Calculated results with some random noise added

formula & symmetry & system & functional & remark & result \\
\hline
monoclinic ZrO2 & P21/c & complex of Al on the Zr site and F at an O site & approximate HSE06 & - & E_B (neutral) 5 eV \\
3C-SiC & - & nearest-neighbour pair of a vacant Si site and C at a site normally held by Si & approximate HSE06 & C_Si–v_Si(+1) can rearrange into a lower defect; C_Si–v_Si can rearrange into a lower defect & distance of the +1/0 level below the conduction band 1.81 eV \\
zinc-blende ZnTe & - & one H atom in an interstitial position next to the Al-on-Zn substitution & approximate HSE06 & - & neutral-state association energy 2.71 eV \\
α-Al2O3 & - & C on Al's site next to Zr on Al's site & approximate HSE06 & C_Al–Zr_Al(-3) has rearranged away from the named sites; the host may rearrange around C_Al–Zr_Al(-3); the host may rearrange around C_Al(-3) & binding energy of the -3 complex 2.79 eV \\